Estimated by a model fitted to DFT

With ML-predicted r2SCAN+rVV10, we obtain for a LaSe(100) [Fm-3m]/WB2(0001) [P63/mmc] junction an interfacial work of separation of 2.3 J/m^2. With ML-predicted r2SCAN+rVV10, we obtain for a MgPd(111) [Pm-3m]/HfB2(10-11) [P6/mmm] junction an interfacial work of separation of 3 J/m^2. With ML-predicted r2SCAN+rVV10, we obtain for a TiSb2(112) [I4/mcm]/Ti2N(210) [P42/mnm] junction an interfacial work of separation of 2.9 J/m^2. Calculations on a Co2MnSi(111) [Fm-3m]/TlInSe2(211) [I4/mcm] junction with ML-predicted r2SCAN+rVV10 (remark: this method failed a lab check: work of separation) yield an interfacial work of separation of 1.9 J/m^2.